Within ML-r2SCAN, cubic BeMgPd [F$\bar{4}$3m] is found to have a bulk modulus B of 103 GPa. Within ML-r2SCAN, rhombohedral barium hexafluorostannate [R$\bar{3}$] is found to have an electron-polaron binding energy E$_{b}$ of 196 meV. Within ML-r2SCAN, tetragonal Ag$_{2}$Mg$_{2}$NiO$_{2}$Te$_{2}$ [I4/mmm] is found to have an elastic tensor component C$_{12}$ of 79 GPa. Within ML-r2SCAN+rVV10 with HSE06 band edges, a cubic BN(110)/ZnGeP$_{2}$(110) junction is found to have a conduction band step from ZnGeP$_{2}$ to BN of 1.85 eV. Within ML-r2SCAN+rVV10 and r2SCAN, KYGeS4 [P21] is found to have a maximum harvesting FOM (e$_{31}$,f)²/(ε_0ε_r) of 0.34 GPa. rhombohedral LiMg$_{3}$Zn [R3m] was studied in ML-r2SCAN, where its real part of the relative permittivity at 633 nm equals -25.9. monoclinic FeGa$_{2}$Mn$_{3}$O$_{10}$Tc [Cm] was studied in ML-r2SCAN+U, where its predicted dE_g^dir/d ln V equals 1.01 eV. orthorhombic C$_{4}$In [Pnnm] was studied in ML-r2SCAN, where its ε$_{2}$ at 5 eV excluding the intraband (Drude) term equals 3.91.